{"compound": "tetragonal Cu5SbSn2", "space_group": "I41/a", "method": "ML-r²SCAN", "plasma frequency ωp [eV]": 5.1}
{"compound": "monoclinic Mg3PtSr", "space_group": "P21/m", "method": "ML-r²SCAN", "plasma frequency ωp [eV]": 4.2}
{"compound": "tetragonal CaPd2Zn", "space_group": "I4/mmm", "method": "ML-r²SCAN", "plasma frequency ωp [eV]": 5.4}
{"compound": "Ca2Mg6Nb10Ni6W7", "space_group": "C2/m", "method": "ML-r²SCAN", "plasma frequency ωp [eV]": 2.4}
{"compound": "MgPdAg2", "space_group": "P4/mmm", "method": "ML-r²SCAN", "plasma frequency ωp [eV]": 6.4}
{"compound": "tetragonal Ho3Sc3NiSn3Ir4", "space_group": "I-42m", "method": "ML-r²SCAN", "plasma frequency ωp [eV]": 2.2}
{"compound": "orthorhombic YPtZn2Ir", "space_group": "Imm2", "method": "ML-r²SCAN", "plasma frequency ωp [eV]": 4.5}
{"compound": "orthorhombic Mg4PdSn2", "space_group": "Cmmm", "method": "ML-r²SCAN", "plasma frequency ωp [eV]": 5.3}
{"compound": "tetragonal La2CoRuN", "space_group": "P4/mmm", "method": "ML-r²SCAN", "plasma frequency ωp [eV]": 3.5}
{"compound": "tetragonal LaCu9In2", "space_group": "P4/mmm", "method": "ML-r²SCAN", "plasma frequency ωp [eV]": 4.6}
{"compound": "monoclinic Au2SbSe", "space_group": "Cm", "method": "ML-r²SCAN+rVV10", "plasma frequency ωp [eV]": 3.8}
{"compound": "hexagonal LaPYZn", "space_group": "P-6m2", "method": "ML-r²SCAN", "plasma frequency ωp [eV]": 2.5}
{"compound": "orthorhombic Ti4NaBi", "space_group": "Cmmm", "method": "ML-r²SCAN", "plasma frequency ωp [eV]": 2.2}
{"compound": "orthorhombic ScAg5Zn7", "space_group": "Imm2", "method": "ML-r²SCAN", "plasma frequency ωp [eV]": 4.7}
{"compound": "Sm4Be2O", "space_group": "P21/m", "method": "ML-r²SCAN", "plasma frequency ωp [eV]": 2.0}
{"compound": "monoclinic Pd3Ag8", "space_group": "C2/m", "method": "ML-r²SCAN", "plasma frequency ωp [eV]": 6.6}
{"compound": "orthorhombic Y2CoB6", "space_group": "Pbam", "method": "ML-r²SCAN", "plasma frequency ωp [eV]": 2.1}
{"compound": "orthorhombic La5ReGa2", "space_group": "Pbam", "method": "ML-r²SCAN", "plasma frequency ωp [eV]": 2.0}
{"compound": "monoclinic Sr12LaMg3Ag24", "space_group": "C2/m", "method": "ML-r²SCAN", "plasma frequency ωp [eV]": 2.9}
{"compound": "orthorhombic La3Au3Mn", "space_group": "Cmcm", "method": "ML-r²SCAN", "plasma frequency ωp [eV]": 2.3}
{"compound": "tetragonal CaCrPd14", "space_group": "P4/mmm", "method": "ML-r²SCAN", "plasma frequency ωp [eV]": 3.9}
{"compound": "Y8Fe7Ni3Sn2", "space_group": "Cmmm", "method": "ML-r²SCAN", "plasma frequency ωp [eV]": 2.0}
{"compound": "tetragonal LaRhGe2", "space_group": "P4/nmm", "method": "ML-r²SCAN+rVV10", "plasma frequency ωp [eV]": 4.1}
{"compound": "hexagonal AsTaSe2", "space_group": "P63/mmc", "method": "ML-r²SCAN", "plasma frequency ωp [eV]": 3.8}
{"compound": "tetragonal LaIr4Ge2", "space_group": "P42/mnm", "method": "ML-r²SCAN", "plasma frequency ωp [eV]": 3.2}
{"compound": "cubic Ba2CaGeO6", "space_group": "Fm-3m", "method": "ML-r²SCAN", "plasma frequency ωp [eV]": 2.0}
{"compound": "orthorhombic ZrPdPt3W", "space_group": "Pmm2", "method": "ML-r²SCAN", "plasma frequency ωp [eV]": 4.5}
{"compound": "ZrNb3C4", "space_group": "Cmmm", "method": "ML-r²SCAN", "plasma frequency ωp [eV]": 6.1}
{"compound": "tetragonal Sc14HfIn", "space_group": "P4/mmm", "method": "ML-r²SCAN, from the Fermi surface", "average unscreened plasma frequency [eV]": 1.8}
{"compound": "orthorhombic Zr4PtCu3", "space_group": "Pmm2", "method": "ML-r²SCAN", "plasma frequency ωp [eV]": 2.9}
{"compound": "trigonal V6Fe7SiPd6Pt", "space_group": "P31m", "method": "ML-r²SCAN", "plasma frequency ωp [eV]": 2.5}
{"compound": "monoclinic Sc2HfCoSi2C", "space_group": "Cm", "method": "ML-r²SCAN", "plasma frequency ωp [eV]": 2.5}